Estimates, from a fitted model

For each compound: ML-estimated bandgap [eV]; ML-estimated bulk modulus B [gigapascals]
Cu2 Ge1 Rb2 Se4: 1.89, 27
K1 Nd1 S1 Se1: 3.23, 41
CuInS$_{0.33}$Se$_{1.67}$: 1.01, 58
SrY4O7: 5.70, 140
Hf$_{0.1}$Ti$_{0.9}$Se$_2$: 0.08, 39
CsK2Br3: 6.93, 14
Bi$_{0.94}$La$_{0.06}$BO$_3$: 3.24, 68
Nd1.98Ho0.02O3: 4.75, 140
Ag2 Rb2 Se4 Ti1: 1.90, 23
cubic In$_{0.9}$Ga$_{0.1}$N (space group #216): 1.09, 130
KCsBi8As0.05Se12.95: 0.54, 31
Cs2 La2 S9 Sb2: 2.44, 22
H6 Na2 S6 Sn1: 3.01, 15
I4 In2 Te3: 1.72, 16
As1 Rb3 Se11 V2: 1.21, 17
La2O2(CN2): 4.30, 110